# Learned estimates of DFT results for known or invented materials (not calculations)

Crystal & Space group & Method & Plasma frequency [eV] \\
\hline
intermetallic ScNiPtGa & P$\bar{6}$m2 & ML-DFT-r2SCAN & 4.66 \\